Values estimated by a neural network:

| Crystal | Symmetry | Case | Functional | Remark | Result |
|---|---|---|---|---|---|
| Sc5In2Bi | I4/mcm, No. 140 | - | ML-r²SCAN | - | Drude plasma energy ħΩ_p 1.85 eV |
| YPdSn | Pnma, No. 62 | (101) surface plane | ML-r²SCAN | - | E_vac − EF 3.37 eV |
| ZnGa2S4(100)/Y2MoO6(100) | - | - | ML-r2SCAN+rVV10 | this method failed a lab check | interfacial work of separation 0.68 J m⁻² |
| Cs2LiI3 | Pnma | - | ML-r2SCAN and r2SCAN+rVV10 | - | static k value 5.97 |
| amorphous Si57Sc43 oxynitride with 9% N | - | - | an ML model of a learned potential | - | density 2.92 g/cc |
| RbAu(110)/SnO2(100) heterojunction | - | - | ML-r2SCAN+rVV10 with HSE06 band edges | - | valence-band offset (RbAu minus SnO2) 3.10 eV |
| VS2/1L-MoTe2 | - | - | ML-r2SCAN+rVV10 with HSE06 band edges | this method failed a lab check | Schottky barrier Φn 1.30 eV |
| MgRh2O4(110)/GaP(110) | - | - | ML-r2SCAN+rVV10 | this method failed a lab check | interfacial work of separation 2.44 J m⁻² |
| CsGaTe4 | I4/m, No. 87 | at 300 K | ML-r2SCAN+rVV10 | - | isotopically pure lattice thermal conductivity 0.85 W/m-K |
| amorphous Ge39Se29Te32 | - | - | ML-r2SCAN+D3 | a learned potential made the glass | ΔEf -0.04 eV/atom |
| Li2La5Al3Fe9Bi | I4/mcm, No. 140 | - | ML-r²SCAN | - | E_f -0.13 eV/atom |
| ThMo6Se8 | P2/m | - | ML-r²SCAN | - | E_f -0.83 eV/atom |
| KMoO2(AsO4) | P21/c | - | ML-r²SCAN | - | static k value 9.5 |
| SrHf0.75Ti0.25O3/Ba0.5Sr0.5Hf0.25Ti0.75O3 heterostructure, coherently strained to (001)-oriented La0.5Y0.5Ga0.25Sc0.75O3 | - | - | an ML model of a dielectric-dependent hybrid+SOC | this method failed a lab check | valence-band offset (SrHf0.75Ti0.25O3 minus Ba0.5Sr0.5Hf0.25Ti0.75O3) -0.39 eV |
| GdSn22TaO48 | Cmm2, No. 35 | - | ML-r²SCAN | - | E_f -1.96 eV/atom |
| amorphous As0.36Sb0.11Se0.53 | - | - | ML-r2SCAN+D3 | a learned potential made the glass | ΔEf -0.04 eV/atom |
| Zn11Fe2O14 | P2/c, No. 13 | - | ML-PBEsol+U | without LO-TO splitting | ω_max(Γ) 617 1/cm |
| BaSrCuTeO6 | P21, No. 4 | - | ML-r2SCANh | - | estimated energy gap 2.54 eV |
| Sc2WO6 | Pbcn, No. 60 | - | ML-r2SCAN+U and HSE06 | - | static k value 27.7 |
| Ga2SeS2 | I41md, No. 109 | S–Se antisite pair, charge: 0 | ML-r2SCAN+rVV10 | - | close anti-site pair energy 0.20 eV |
| B2IrCrO6 | P21/c, No. 14 | (11-3) surface plane, from the bulk band edges | ML-HSE | - | ionization energy 6.66 eV |
| Ag8Ge3SnSe4S8 | I4, No. 79 | - | ML-r2SCANh | - | estimated energy gap 1.39 eV |
| double-layer MgAl2Te4 | - | - | ML-r2SCAN+rVV10 | this method failed a lab check | work of adhesion 0.226 J m⁻² |
| SrMgTe2 | Pnma, No. 62 | Al incorporated on the Mg sublattice (AlMg), in the growth that favours it most | ML-r2SCAN with HSE06 band edges | further charges may be stable | defect formation energy at mid-gap 0.35 eV |
| Ti6Ni5Pt | P-1, No. 2 | - | ML-r²SCAN | - | bulk modulus 171 GPa |
| Pt7WGe2 | I4/mmm, No. 139 | - | ML-r²SCAN | - | bulk modulus 229 GPa |
| CsCuSe2 | P21/c, No. 14 | (11-1) surface plane | ML-r2SCAN+rVV10 | - | E_surf 0.28 J m⁻² |
| Rb3LiP2O7 | C2221, No. 20 | (001) surface plane | ML-r²SCAN | - | E_surf 0.35 J m⁻² |
| Ti3N2Pb | P63/mmc, No. 194 | (10-12) surface plane | ML-r²SCAN | - | E_vac − EF 3.49 eV |
| NbO1.52N0.65–InP interface | - | - | ML-r2SCAN with hybrid band edges | a learned potential made the glass; this method failed a lab check | conduction band offset (Nb1O1.52N0.65 minus InP) 0.83 eV |
| Ga3TiSbO9 | P-1, No. 2 | - | ML-r²SCAN | - | effective mass of electrons 1.61 m_0 |
| film of Ti5Sn3 on AlGaN2(0001) | - | - | ML-r2SCAN with HSE06 band edges | this method failed a lab check | Schottky barrier Φn 0.94 eV |